| Formula | Space group | System | Theory | Remark | Result |
|---|---|---|---|---|---|
| hexagonal CuI(10-10) on a LiF(100) substrate | - | - | ML-r2SCAN+rVV10 | this method failed a lab check | work of separation 0.1 J/m² |
| (001) S10Ti5V surface | P-1 | - | ML-r²SCAN | - | work function 4.4 eV |
| InP/In0.0625Al0.5625Ga0.375As0.4375Sb0.5625 heterojunction, strained to In0.25Ga0.75As (001) | - | - | ML-HSE06+SOC | this method failed a lab check | hole barrier from the first layer into the second -0.8 eV |
| C9H16B10N2 | P-1 | B vacancy | ML-HSE06 | further charges may be stable | transition level above valence band (0/-1) 3.2 eV |